{"formula": "orthorhombic MoO₃(100) covered by tetragonal KAgO(101)", "xc": "ML-r²SCAN+rVV10", "remark": "this method failed a lab check", "W_sep [J/m2]": 0.52}
{"formula": "EuSbO₄", "sg": "P3̄c1", "xc": "ML-r²SCAN and HSE06", "optical permittivity ε_opt": 3.89}
{"formula": "melt-quenched amorphous Hf₀.₅₁Sn₀.₃₁Si₀.₁₈O₁.₃₈N₀.₄₁", "xc": "ML-r²SCAN+rVV10", "remark": "a learned potential made the glass", "formation energy [eV atom⁻¹]": -2.56}
{"formula": "Ba₄PdO", "sg": "Cmcm", "xc": "ML-HSE06 hybrid DFT", "predicted band gap [eV]": 0.00}